Calculated results with some random noise added

1. monoclinic ZrO2 in P21/c, Mg-Sr pair (Mg_Zr–Sr_Zr): approximate hybrid DFT (HSE06) binding energy of the complex (Mg_Zr′′ + Sr_Zr′′ → (Mg_Zr-Sr_Zr)′′′′, energy released on pairing) -0.5 eV
2. Ga1 N1, In-P pair (In_Ga–P_N): approximate hybrid DFT (HSE06) binding energy of the complex (EF at the VBM, energy released on pairing) 0.07 eV
3. α-quartz SiO2 in P3221, N-Li pair (N_O–Li_i): approximate hybrid DFT (HSE06) binding energy of the complex (N_O′ + Li_i^{•} → (N_O-Li_i)^{×}, energy released on pairing) 1.73 eV
4. wurtzite AlN in P63mc, Zr on Al's site next to a vacancy of N: approximate hybrid DFT (HSE06) binding energy of the complex (EF at the CBM, energy released on pairing) 3.44 eV
5. diamond cubic Si in Fd-3m, S on Si's site next to Sn on Si's site: approximate hybrid DFT (HSE06) binding energy of the complex (S_Si^{••} + Sn_Si^{×} → (S_Si-Sn_Si)^{••}, energy released on pairing) 0.3 eV
6. ferroelectric orthorhombic HfO2, Zr-vacancy pair (Zr_Hf–V_O): approximate hybrid DFT (HSE06) binding energy of the complex (Zr_Hf^{×} + V_O^{×} → (Zr_Hf-V_O)^{×}, energy released on pairing) -0.26 eV
7. alpha-Al2O3 in R-3c, Cl-Y pair (Cl_O–Y_Al): approximate hybrid DFT (HSE06) binding energy of the complex (Cl_O^{•} + Y_Al^{×} → (Cl_O-Y_Al)^{•}, energy released on pairing) 0.16 eV